{"formula": "Sr (0001) on InGaSb2 (112) [zincblende (110)]", "xc": "ML-r2SCAN+rVV10 with HSE06 band edges", "remark": "this method failed a lab check", "n-type Schottky barrier [eV]": -0.05}
{"formula": "P63/mmc Mg(0001) on I4/mmm Bi2O2Se(112)", "xc": "ML-r2SCAN+rVV10 with HSE06 band edges", "remark": "this method failed a lab check", "n-type Schottky barrier [eV]": -0.69}
{"formula": "TiSb2 (101) on Sr3P4 (010)", "xc": "ML-r2SCAN+rVV10 with HSE06 band edges", "remark": "this method failed a lab check", "n-type Schottky barrier [eV]": 0.63}
{"formula": "Ti2InN (0001) on hexagonal GaN (11-20)", "xc": "ML-r2SCAN+rVV10 with HSE06 band edges", "remark": "this method failed a lab check", "n-type Schottky barrier [eV]": 0.64}
{"formula": "P4/mmm CoPt(101) on F-43m BAs(110)", "xc": "ML-r2SCAN+rVV10 with HSE06 band edges", "remark": "this method failed a lab check", "n-type Schottky barrier [eV]": 1.32}
{"formula": "Ti6Ge5 (110) on ZnSe (110)", "xc": "ML-r2SCAN+rVV10 with HSE06 band edges", "remark": "this method failed a lab check", "n-type Schottky barrier [eV]": 0.51}
{"formula": "NbIr (101) on ScAlN2 (100) [wurtzite (11-20)]", "xc": "ML-r2SCAN+rVV10 with HSE06 band edges", "remark": "this method failed a lab check", "n-type Schottky barrier [eV]": 1.78}
{"formula": "Zr5Te4 (110) on SrSe (100)", "xc": "ML-r2SCAN+rVV10 with HSE06 band edges", "remark": "this method failed a lab check", "n-type Schottky barrier [eV]": 0.84}
{"formula": "NiAs (10-10) on triclinic HfZrO4 (101) [baddeleyite (-101)]", "xc": "ML-r2SCAN+rVV10 with HSE06 band edges", "remark": "this method failed a lab check", "n-type Schottky barrier [eV]": 2.02}
{"formula": "ZrTe2 (0001) on YFeO3 (110)", "xc": "ML-r2SCAN+rVV10 with HSE06 band edges", "remark": "this method failed a lab check", "n-type Schottky barrier [eV]": 1.87}
{"formula": "Bi4Se3 (0001) on cubic GaN (100)", "xc": "ML-r2SCAN+rVV10 with HSE06 band edges", "remark": "this method failed a lab check", "n-type Schottky barrier [eV]": 0.87}
{"formula": "FeCo (110) on BiScO3 (010)", "xc": "ML-r2SCAN+rVV10 with HSE06 band edges", "remark": "this method failed a lab check", "n-type Schottky barrier [eV]": 1.00}
{"formula": "GdSb (100) on LiI (100)", "xc": "ML-r2SCAN+rVV10 with HSE06 band edges", "remark": "this method failed a lab check; 4f levels left out", "n-type Schottky barrier [eV]": 2.41}
{"formula": "YIr2 (100) on BaSnO3 (100)", "xc": "ML-r2SCAN+rVV10 with HSE06 band edges", "remark": "this method failed a lab check", "n-type Schottky barrier [eV]": -0.59}
{"formula": "Pt3Te4 (0001) on HfSiO4 (100)", "xc": "ML-r2SCAN+rVV10 with HSE06 band edges", "remark": "this method failed a lab check", "n-type Schottky barrier [eV]": 3.09}
{"formula": "In (001) on ZnP2 (001)", "xc": "ML-r2SCAN+rVV10 with HSE06 band edges", "remark": "this method failed a lab check", "n-type Schottky barrier [eV]": 0.94}
{"formula": "AuSn4 (010) on YSF (0001)", "xc": "ML-r2SCAN+rVV10 with HSE06 band edges", "remark": "this method failed a lab check", "n-type Schottky barrier [eV]": 0.94}
{"formula": "P63/m Nb3S4(10-10) on P4/nmm Ba2OTe(001)", "xc": "ML-r2SCAN+rVV10 with HSE06 band edges", "remark": "this method failed a lab check", "n-type Schottky barrier [eV]": 0.63}
{"formula": "RuAl (100) on TiP2S6 (110)", "xc": "ML-r2SCAN+rVV10 with HSE06 band edges", "remark": "this method failed a lab check", "n-type Schottky barrier [eV]": 0.64}
{"formula": "NbRu (101) on Si (100)", "xc": "ML-r2SCAN+rVV10 with HSE06 band edges", "remark": "this method failed a lab check", "n-type Schottky barrier [eV]": 0.56}
{"formula": "Fm-3m TiN(100) on R-3 ZnSnF6(01-12), fit 2", "xc": "ML-r2SCAN+rVV10 with HSE06 band edges", "remark": "this method failed a lab check", "n-type Schottky barrier [eV]": 0.38}
{"formula": "Ti3AlC2 (0001) on BAs (110)", "xc": "ML-r2SCAN+rVV10 with HSE06 band edges", "remark": "this method failed a lab check", "n-type Schottky barrier [eV]": 1.21}
{"formula": "Sb (0001) on ZrSe2 (0001)", "xc": "ML-r2SCAN+rVV10 with HSE06 band edges", "remark": "this method failed a lab check", "n-type Schottky barrier [eV]": 0.15}
{"formula": "Cu2SnTe3 (010) on trigonal SiO2 (10-10), fit 2", "xc": "ML-r2SCAN+rVV10 with HSE06 band edges", "remark": "this method failed a lab check", "n-type Schottky barrier [eV]": 3.60}
{"formula": "Tm (0001) on HgCdTe2 (001) [zincblende (100)]", "xc": "ML-r2SCAN+rVV10 with HSE06 band edges", "remark": "this method failed a lab check; 4f levels left out", "n-type Schottky barrier [eV]": -0.34}
{"formula": "TiH2 (101) on BaI2 (001)", "xc": "ML-r2SCAN+rVV10 with HSE06 band edges", "remark": "this method failed a lab check", "n-type Schottky barrier [eV]": 1.30}
{"formula": "Cmmm Ta5B6(010) on I4/mcm TlInTe2(211)", "xc": "ML-r2SCAN+rVV10 with HSE06 band edges", "remark": "this method failed a lab check", "n-type Schottky barrier [eV]": 0.12}
{"formula": "Mo (100) on tetragonal PbTiO3 (100)", "xc": "ML-r2SCAN+rVV10 with HSE06 band edges", "remark": "this method failed a lab check", "n-type Schottky barrier [eV]": 0.40}
{"formula": "NdSe (100) on SiC2N4 (100)", "xc": "ML-r2SCAN+rVV10 with HSE06 band edges", "remark": "this method failed a lab check; 4f levels left out", "n-type Schottky barrier [eV]": 2.40}
{"formula": "Au (111) on Ba2ZrO4 (001)", "xc": "ML-r2SCAN+rVV10 with HSE06 band edges", "remark": "this method failed a lab check", "n-type Schottky barrier [eV]": 2.78}
{"formula": "LaRu2 (100) on RuGa2 (010)", "xc": "ML-r2SCAN+rVV10 with HSE06 band edges", "remark": "this method failed a lab check", "n-type Schottky barrier [eV]": 0.88}
{"formula": "BaMoO3 (100) on IrAs3 (100)", "xc": "ML-r2SCAN+rVV10 with HSE06 band edges", "remark": "this method failed a lab check", "n-type Schottky barrier [eV]": 1.08}